Surrogate-model predictions

Compound; Method; Work of separation [J/m²]
HoTe(100) deposited on YSi(001); estimated r2SCAN+rVV10; 1.15